Neural-network predictions for possibly hypothetical materials (not first-principles results):

[ML-r2SCAN] CeAu4Si2 (space group Cmmm): bulk modulus = 121 GPa
[ML-r2SCAN] Ba2Ge (space group Pnma): isotropic average of the lattice thermal conductivity tensor at 300 K without isotopic disorder (phonon Boltzmann equation, r2SCAN meta-GGA) = 0.79 W/mK
[ML-r2SCAN with HSE06 band edges] RbCu3S2 (space group P1), Rb vacancy (remark: further charges may be stable): acceptor level (0/−) above Ev = 0.12 eV
[ML-r2SCAN+rVV10] Ir(111)/LiF(001) (remark: this method failed a lab check): work of separation = 0.42 J m-2
[ML-r2SCAN] Ba2HgGe (space group Fm-3m), temperature: 300: isotropic average of the lattice thermal conductivity tensor at 300 K without isotopic disorder (phonon Boltzmann equation, r2SCAN meta-GGA) = 0.71 W/mK
[ML-r2SCAN+rVV10] KPrSe2(01-18) (space group R-3m), from the bulk band edges (remark: 4f levels left out): VBM depth below vacuum = 5.00 eV
[an ML model of a learned potential] a-Si0.76Y0.15Al0.09O1.74N0.09: volumetric mass density = 2.72 g/cm³
[ML-r2SCAN+rVV10] Bi2TeO2 (space group I41md), neutral tellurium monovacancy (V_Te), Te-rich: formation energy E_f = 1.72 eV
[ML-r2SCAN with HSE06's shift] Ti74Al16Ge10 metallic glass (at.%) (remark: a learned potential made the glass; this method failed a lab check): predicted optical band gap Eg from the Tauc plot = 2.85 eV
[ML-r2SCAN+rVV10] bilayer TaNiSe3 (remark: this method failed a lab check): work of separation = 0.339 J m-2
[ML-r2SCAN] WRuRe (space group Ama2), (010) surface: surface energy σ = 3.04 J m-2
[ML-RPBE] CaLaYAg(112) (space group P4mm): oxygen adsorption energy calculated with the RPBE functional = -3.09 eV
[ML-r2SCAN+rVV10] Pt3Sn(111)/GeSe monolayer contact: unrelaxed work of separation W_sep = 1.69 J m-2
[ML-r2SCAN] face-centered cubic Pt, isolated Ba solute atom: solution energy E_sol (elemental solute reference) = 1.43 eV
[ML-r2SCAN] Sc in W at 800 K: grain boundary segregation free energy = -0.70 eV
[ML-r2SCAN] Tb2Fe2SbPt3 (space group C2/c) (remark: 4f levels left out): predicted energy gap = 0.00 eV
[an ML model of the study of adsorption in HSE06+D4 (starting from r2SCAN's structures)] Ni2TiGa(210) (space group Fm-3m): Cl adsorption energy (HSE06+D4) = -2.47 eV
[ML-r2SCAN] Nb6Co7 (space group R-3m) (remark: without LO-TO splitting): highest Γ-point phonon frequency = 327 cm^-1
[ML-r2SCAN+rVV10 with HSE06 band edges] ZrSiS/HfS2 monolayer contact (remark: this method failed a lab check): Ec − EF at the interface = 0.27 eV
[ML-r2SCAN] Ba4Yb3BO4F12 (space group P21/c): hole eff. mass = 23.1 m0
[ML-r2SCAN] Th2Al3CrIr6 (space group I4/mmm): ωp = 2.83 eV
[ML-r2SCAN+rVV10] amorphous Hf79Ba21 oxide (remark: a learned potential made the glass): Young modulus = 107 GPa
[ML-r2SCAN] AgScHfS4(20-1) (space group Pm): H adsorption energy (r2SCAN) = 0.82 eV
[ML-r2SCAN] PtGeO4 (space group Cmmm): bulk modulus = 251 GPa
[ML-HSE06] Li8N2S (space group I41md), lithium self-interstitial (Li_i) (remark: further charges may be stable): donor level (+/0) above Ev = 3.06 eV
[ML-HSE06 + spin-orbit coupling] AlAs/In0.8125Al0.1875As heterojunction, (001) orientation, at the in-plane lattice constant of InP (remark: this method failed a lab check): conduction band discontinuity ΔEc (positive if higher in the second layer) = -0.52 eV
[ML-HSE06] CaAlInSi5As2 (space group P-3m1): predicted energy gap = 0.71 eV
[ML-r2SCAN+rVV10 with HSE06 band edges] HfIr3(110) [Pm-3m] on AlInN2(010) [Pmc21] [wurtzite (10-10)] (remark: this method failed a lab check): Ec − EF at the interface = 0.69 eV
[ML-r2SCAN, quasi-harmonic to first order] LaNb3N6 (space group P21/m): r²SCAN orientation-averaged coefficient of linear thermal expansion at 300 K = 10.4 10⁻⁶/K
[ML-r2SCAN+rVV10] Cu(110) [Fm-3m] with a NaI(100) [Fm-3m] overlayer, fit 4 (remark: this method failed a lab check): work of separation = 0.76 J m-2
[ML-r2SCAN] Sc2SnGe (space group P21/m): ρ(300 K) = 29.0 micro-ohm cm
[ML-r2SCAN+rVV10 with HSE06 band edges] GaP(111)B [F-43m]/Sm2O2S(0001) [P-3m1] heterointerface (remark: 4f levels left out): valence band discontinuity ΔEv (positive if higher in the film) = 1.22 eV